Estimates, from a fitted model

# ML-estimated formation enthalpy [eV/atom]; ML-estimated volume per atom [Å³]; ML-estimated Debye temperature [K]
Li<sub>3</sub>Ca (Fm-3m): -0.01 26 260
ErBi(AsO4)2: -2.0 13.3 370
Si<sub>2</sub>Se: -0.30 22 320
Ba3Mg3TeMo2O15: -2.6 13.7 400
Zr<sub>8</sub>O<sub>15</sub>: -3.8 11.5 590
Bi<sub>2</sub>Te<sub>2.29</sub>S<sub>0.71</sub> (R-3m): -0.20 32 170
bromine(I) chloride (BrCl): -0.12 31 130
Na2Se5: -0.54 27 180
ZrAu: -0.59 19.6 270
La<sub>3</sub>DySb<sub>4</sub>: -1.3 33 230
CuO<sub>0.986</sub>H<sub>0.014</sub>: -0.79 10.6 320
lutetium oxide fluoride (LuOF): -4.2 12.6 380
Cd<sub>2</sub>Sn<sub>3</sub>Cl<sub>10</sub>: -1.2 26 170
In<sub>2.085</sub>Se<sub>0.03</sub>S<sub>2.97</sub>: -0.73 23 240
Cd<sub>2</sub>N<sub>6</sub>: 0.53 14.7 240
BiBrF<sub>8</sub>: -1.5 16.0 170
NaFe<sub>3</sub>O<sub>5</sub> (P2<sub>1</sub>/c): -1.7 11.0 520
Ti0.86Sb0.14O2: -3.0 10.8 660
MnCu<sub>6</sub>O<sub>8</sub>: -1.0 11.2 380
SiCuN2: -0.51 10.0 630
ZrI4: -1.0 41 110
V2CrGa: -0.24 13.6 450
BaIn0.5Fe0.5O2.5: -2.4 15.8 360
HfMo: -0.14 18.5 260